VO[ScO2F(OH)] (space group No. 19), (100) surface plane
functional: ML-r2SCAN+U+rVV10
ionization energy: 7.88 eV

Si0.63Y0.26Ti0.11OxNy glass (N/(N+O) = 0.33)
functional: ML-r2SCAN meta-GGA
remark: a learned potential made the glass
estimated gap with tail states: 2.36 eV

Sm3NiGaS7 (space group P63)
functional: ML-HSE06 hybrid DFT
remark: 4f levels left out
estimated band gap: 2.81 eV

La(OH)2Br (space group No. 62), at 300 K
functional: ML-r2SCAN+rVV10
isotopically pure lattice thermal conductivity: 2.99 W/(m K)